Neural-network predictions for real and hypothetical materials

Q: What does an ML model of a dielectric-dependent hybrid + SOC give for the SrZr0.25Ge0.75O3/LaGa0.25Sc0.75O3 interface grown on SrTiO3(001) (remark: this method failed a lab check)?
A: The valence band lineup (first layer measured from the second layer) is -0.14 eV.

Q: What does an ML model of a dielectric-dependent hybrid + SOC give for the β-Al1.25Ga0.75O3/β-Al0.75In0.25GaO3 interface grown on β-AlGaO3(010) (remark: this method failed a lab check)?
A: The valence band lineup (first layer measured from the second layer) is -0.13 eV.